Task: estimate the ML-HSE result for monoclinic C16H12N8Zn [C2/c].
Answer: optical dielectric constant 2.68